Estimated by a model fitted to DFT

ML-estimated r2SCAN+rVV10 run on RuAl (110)/PtSn2 (110) finished: ideal work of separation = 2.59 J/m2
ML-estimated r2SCAN+rVV10 run on BaAg2 (121)/hexagonal MoTe2 (0001) (remark: this method failed a lab check: work of separation) finished: ideal work of separation = 0.79 J/m2
ML-estimated r2SCAN+rVV10 run on LaRu2 (111)/Pt2B (0001) finished: ideal work of separation = 3.31 J/m2
ML-estimated r2SCAN+rVV10 run on WC (10-10)/NbRu (110) finished: ideal work of separation = 5.4 J/m2
ML-estimated r2SCAN+rVV10 run on Cmcm HfGe2(001) on P63/mmc Co(0001) finished: ideal work of separation = 3.36 J/m2
ML-estimated r2SCAN+rVV10 run on P63/mmc Ru(0001) on I4/mmm Li2CN2(101) (remark: this method failed a lab check: work of separation) finished: ideal work of separation = 0.83 J/m2
ML-estimated r2SCAN+rVV10 run on BaTe3 (100)/Si (110) finished: ideal work of separation = 1.12 J/m2
ML-estimated r2SCAN+rVV10 run on Pt (001) on a B-terminated MgB2 (10−14) (aluminium diboride type) substrate (remark: this method has passed no lab check, and failed one on pairs that react) finished: ideal work of separation = 4.3 J/m2
ML-estimated r2SCAN+rVV10 run on P6/mmm MgB2(10-11) on Im-3m Cr(100) finished: ideal work of separation = 3.43 J/m2
ML-estimated r2SCAN+rVV10 run on TiB2 (0001)/InPS4 (100) (remark: this method failed a lab check: work of separation) finished: ideal work of separation = 3.66 J/m2
ML-estimated r2SCAN+rVV10 run on YSi (001)/VTc (111) finished: ideal work of separation = 3.34 J/m2
ML-estimated r2SCAN+rVV10 run on Ba2Nb5O9 (001)/AgGaS2 (101) (remark: this method failed a lab check: work of separation) finished: ideal work of separation = 1.12 J/m2
ML-estimated r2SCAN+rVV10 run on VP (10-10)/Na3OCl (100) (remark: this method failed a lab check: work of separation) finished: ideal work of separation = 1.12 J/m2
ML-estimated r2SCAN+rVV10 run on BiOCl (001)/RbAu (110) finished: ideal work of separation = 0.33 J/m2
ML-estimated r2SCAN+rVV10 run on Re (0001) on a CaF2 (111) (fluorite type) substrate (remark: this method failed a lab check: a work of adhesion's change between two substrates) finished: ideal work of separation = 0.55 J/m2
ML-estimated r2SCAN+rVV10 run on TiRe (100)/BaF2 (111) (remark: this method failed a lab check: work of separation) finished: ideal work of separation = 0.89 J/m2
ML-estimated r2SCAN+rVV10 run on NiMnSb (100)/CdSnP2 (100) (remark: this method failed a lab check: work of separation) finished: ideal work of separation = 2.25 J/m2
ML-estimated r2SCAN+rVV10 run on Cr2AlC (0001)/Cs2P3 (001) (remark: this method failed a lab check: work of separation) finished: ideal work of separation = 0.66 J/m2
ML-estimated r2SCAN+rVV10 run on Cd (0001)/NiSi (001) finished: ideal work of separation = 1.55 J/m2
ML-estimated r2SCAN+rVV10 run on Os (0001)/Y5Si3 (0001) finished: ideal work of separation = 4.02 J/m2
ML-estimated r2SCAN+rVV10 run on Sn (101)/CaBr2 (100) (remark: this method failed a lab check: work of separation) finished: ideal work of separation = 0.25 J/m2
ML-estimated r2SCAN+rVV10 run on Cu (001) on a ZrO2 (111) (baddeleyite structure) substrate (remark: this method failed a lab check: a work of adhesion's change between two substrates) finished: ideal work of separation = 1.04 J/m2
ML-estimated r2SCAN+rVV10 run on YH2 (110)/MgAg (110) finished: ideal work of separation = 1.38 J/m2
ML-estimated r2SCAN+rVV10 run on Pt6Si5 (001)/SrV2O6 (100) (remark: this method failed a lab check: work of separation) finished: ideal work of separation = 1.04 J/m2